* trigonal LiRaCuF6 (space group P312): ML-r2SCAN shifted to the HSE06 gap refractive index at 589 nm 1.60
* orthorhombic Sc3Mg4Al (space group Immm): ML-DFT (r2SCAN) resistivity times mean free path 19.7 ×10⁻¹⁶ Ω m²